Values estimated by a neural network (not simulated directly)

ML-r2SCAN with HSE06's shift run on Si0.76B0.24O0.84N0.69 glass (remark: a learned potential made the glass; this method failed a lab check) finished: estimated Tauc gap = 5.16 eV
ML-r2SCAN with HSE06's shift run on SiO2-La2O3-Al2O3 glass (molar ratio 88.9:6.1:5) (remark: a learned potential made the glass; this method failed a lab check) finished: estimated Tauc gap = 6.68 eV
ML-r2SCAN with HSE06's shift run on amorphous In78Ti22 oxide (remark: a learned potential made the glass; this method failed a lab check) finished: estimated Tauc gap = 2.91 eV
ML-r2SCAN with HSE06's shift run on amorphous N77P23 oxide (remark: a learned potential made the glass; this method failed a lab check) finished: estimated Tauc gap = 4.41 eV